Ca0.5Pb0.5HfO3/LaAl0.25Ga0.75O3 on KTaO3(001) was studied in an ML model of a dielectric-dependent hybrid + SOC (remark: this method failed a lab check), where its hole barrier from the first layer into the second equals 1.00 eV.

Within ML-r2SCAN meta-GGA, orthorhombic MgGeN2 (Pna21, #33) is found to have a static dielectric constant of 8.6.

C at the O position in monoclinic Cs2GaP3O10 (P21/c, #14) was studied in ML-HSE06 hybrid DFT (remark: further charges may be stable), where its transition level above valence band (0/-1) equals 3.42 eV.

Within ML-r2SCAN+rVV10 with HSE06 band edges, an osmium(0001)/zinc fluoride (100) stack is found to have an electron barrier of 2.23 eV.

Within ML-r2SCAN meta-GGA, orthorhombic PrRu2As2 (Fddd, #70) is found to have a plasma frequency of 2.76 eV.

Within ML-HSE06 + SOC, In0.0625Al0.9375As0.1875Sb0.8125/In0.625Ga0.375As0.6875Sb0.3125, pseudomorphic on In0.75Ga0.25As(001) (remark: this method failed a lab check) is found to have a hole barrier from the first layer into the second of -0.11 eV.

triclinic Si5B5As2P3C5 (P1, #1) was studied in ML-HSE06 hybrid DFT, where its electronic permittivity equals 8.4.

NbNiN glass (atomic ratio Nb:Ni:N = 29:24:47) was studied in ML-r2SCAN meta-GGA (remark: a learned potential made the glass), where its density equals 6.54 g/cm³.

The (110) surface of monoclinic Ba3Al2Sb4 (C2/c, #15) (from the bulk band edges) was studied in ML-HSE06 hybrid DFT, where its ionization potential equals 3.50 eV.

Within ML-HSE06 hybrid DFT, C24H26N8 (P-1) is found to have an estimated band gap of 3.55 eV.

A neutral Ca vacancy in Ca4B3Ge3O12I (P-43n) (Ca-rich) was studied in ML-r2SCAN meta-GGA, where its formation energy equals 7.69 eV.

Within ML-HSE06 hybrid DFT, cubic NiPtAgSb (F-43m, #216) is found to have an estimated band gap of 0.00 eV.